Predictions of a model fitted to DFT (not calculations).

We ran ML-DFT-r2SCAN on a (510)-oriented surface of Y₂C₂Te in C2/m and found that its work function is 3.0 eV.
We ran ML-DFT-HSE06 on Ba₈Tl₃Cu₄AgO₁₆ in P4/mmm and found that its electronic permittivity is 5.0.
When a La dopant on an Ag site in Ag₂CuAsO₄ in P1 is calculated with an ML model of the study of a defect (r2SCAN, against HSE06's band edges) (remark: further charges may be stable), the defect's formation energy in mid-gap, under the growth that favours it is 2.7 eV.
When C₉H₁₀N₄O₂S in P1̄ is calculated with ML-DFT-HSE06, the predicted band gap is 3.6 eV.